A fitted model's guesses for possibly hypothetical materials (not calculations)

La2PtCu2 intermetallic in C2/m, no. 12 by ML-r2SCAN → shear modulus 17 GPa
Mg2Mn3O8 in P63mc by ML-r2SCAN+rVV10 → shear modulus 74 GPa